Within ML-r2SCAN+rVV10, PaO2Br [Cmcm, orthorhombic] is found to have a maximum ωLO(Γ) of 763 cm⁻¹.
trisilver arsenate (Ag3AsO4) [Pmn21, orthorhombic] was studied in ML-r2SCAN meta-GGA, where its maximum ωLO(Γ) equals 799 cm⁻¹.
CsK2ReF7 [P1, triclinic] was studied in ML-r2SCAN meta-GGA, where its maximum ωLO(Γ) equals 592 cm⁻¹.
AgRhF6 [P-1] was studied in ML-r2SCAN meta-GGA, where its maximum ωLO(Γ) equals 635 cm⁻¹.